{"compound": "GaN–MgZnO (Mg content 37.5%) heterointerface, pseudomorphic on Mg0.0625Zn0.9375O(0001)", "method": "ML-HSE06+SOC", "remark": "this method failed a lab check", "conduction band offset ΔEc (positive if lower in GaN) [eV]": 0.2}
{"compound": "(210)-oriented Co2LiW surface", "space_group": "Fm-3m", "method": "ML-RPBE", "E_ads(H) from RPBE [eV]": -0.7}
{"compound": "BaSn0.5Ge0.5O3–Ba0.5Sr0.5HfO3 heterointerface, pseudomorphic on Ba0.5Sr0.5Zr0.75Sn0.25O3(001)", "method": "an ML model of a dielectric-dependent hybrid+SOC", "remark": "this method failed a lab check", "valence band offset ΔEv (positive if lower in Ba0.5Sr0.5HfO3) [eV]": 0.4}
{"compound": "Cd2Ge2AsP3", "space_group": "C2", "system": "interstitial H", "method": "an ML model of the study of a defect (r²SCAN, against HSE06's band edges)", "remark": "further charges may be stable", "defect formation energy at mid-gap under the most favorable growth conditions [eV]": 1.3}